Estimated by a model fitted to DFT

At the estimated r²SCAN level, Fe migration by the interstitial mechanism in Al2O3 (space group R-3c) (corundum, charge 0) shows a migration barrier of 2.17 eV.

According to ML-estimated HSE06, a complex of an As-on-O substitution and a Mo-on-Hf substitution in monoclinic HfO2 (remark: shallow levels aren't counted) has a (0/−) defect level above the top of the valence band of 3.64 eV.